Surrogate-model predictions

The nearest-neighbour configuration of an extra Co atom between lattice sites and one Sr atom in place of a host Zr atom in monoclinic ZrO2 was studied in estimated HSE06, where its charge-conserving binding energy for Sr_Zr(0) + Co_i(+3) → Sr_Zr–Co_i(+3) equals 0.44 eV.